Surrogate-model predictions

Task: estimate the ML-predicted r2SCAN+rVV10 result for hexagonal Be(10-10)/tetragonal Mo2B(211).
Answer: work of separation 4.55 J/m²

Q: What does ML-predicted r2SCAN+rVV10 give for I4/m Hf5Te4(100) on R-3m Bi2GeTe4(0001) (remark: this method failed a lab check: work of separation)?
A: The work of separation is 0.38 J/m².

Task: estimate the ML-predicted r2SCAN+rVV10 result for P-3m1 TiTe2(0001) on P-3m1 TiS2(0001) (remark: this method failed a lab check: work of separation).
Answer: work of separation 0.3 J/m²

Task: estimate the ML-predicted r2SCAN+rVV10 result for L12 CuAu3(111)/cubic DyH2(111).
Answer: work of separation 2.3 J/m²

Task: estimate the ML-predicted r2SCAN+rVV10 result for orthorhombic CaTi2O4(001)/zircon-type GdVO4(110) (remark: this method failed a lab check: work of separation).
Answer: work of separation 1.54 J/m²

Task: estimate the ML-predicted r2SCAN+rVV10 result for hcp Lu(10-10)/cubic VH2(111).
Answer: work of separation 2.48 J/m²

Task: estimate the ML-predicted r2SCAN+rVV10 result for monoclinic Pt5Se4(001)/orthorhombic BaZnOS(110) (remark: this method failed a lab check: work of separation).
Answer: work of separation 0.9 J/m²

Task: estimate the ML-predicted r2SCAN+rVV10 result for CrB-type NiB(110)/tetragonal YB4(100).
Answer: work of separation 3.31 J/m²

Q: What does ML-predicted r2SCAN+rVV10 give for orthorhombic Pd7Se4(010)/cubic Pd16S7(110)?
A: The work of separation is 2.17 J/m².

Task: estimate the ML-predicted r2SCAN+rVV10 result for cubic MgAu(100)/cubic PtSn2(110).
Answer: work of separation 1.76 J/m²

Task: estimate the ML-predicted r2SCAN+rVV10 result for Pbcn W2C(111) on Pmn21 Ag3AsS4(010) (remark: this method failed a lab check: work of separation).
Answer: work of separation 2.56 J/m²

Q: What does ML-predicted r2SCAN+rVV10 give for β-BeO2H2(011)/tetragonal Bi2O2Se(112)?
A: The work of separation is 0.43 J/m².